Calculated results with some random noise added

When a vacancy of O next to a vacancy of O in HfO2 (space group Pca21) is calculated with approximate HSE06, the binding energy (positive if they attract) (v_O(0) + v_O(0) → v_O–v_O(0)) is 0.33 eV.
When a carbon-on-silicon antisite next to substitutional nitrogen on the carbon site in 4H-silicon carbide (space group P6₃mc) is calculated with approximate HSE06, the binding energy (positive if they attract) (C_Si(0) + N_C(+1) + 2 e⁻ → C_Si–N_C(-1)) is 1.43 eV.
We ran approximate HSE06 on substitutional silicon on the zirconium site next to a vacancy on the zirconium sublattice in monoclinic zirconia (remark: the host may rearrange around Si_Zr–v_Zr(0); the host may rearrange around v_Zr(0); v_Zr can rearrange into a lower defect) and found that its binding energy (positive if they attract) (Si_Zr(0) + v_Zr(0) → Si_Zr–v_Zr(0)) is 0.71 eV.
We ran approximate HSE06 on substitutional gallium next to a vacancy in diamond-cubic germanium and found that its transition level above valence band (-1/-2) is 0.22 eV.